Within ML-HSE06, Ca2YHoCu2Te6 in P21/m (remark: 4f levels left out) is found to have a predicted least direct gap with spin-orbit coupling of 0.9 eV.